Rough figures, taken from calculations and perturbed at random

* baddeleyite-type HfO2, Si substituting for Hf and Si substituting for Hf side by side: approximate HSE06 (remark: some electrons of Si_Hf–Si_Hf(-4) may be the host's own; Si_Hf–Si_Hf(-4) may not be converged; some electrons of Si_Hf(-2) may be the host's own) binding energy of the pair in charge state -4 -0.41 eV
* alpha-quartz SiO2 [P3221], C substituting for O beside an As_Si substitution: approximate HSE06 (remark: As_Si–C_O(+1) can rearrange into a lower defect; As_Si–C_O can rearrange into a lower defect) +1/0 level, VBM-referenced 3.1 eV
* θ-Al2O3, F on O's site: approximate HSE06 thermodynamic charge transition level (+1/-1) from the valence band 5.99 eV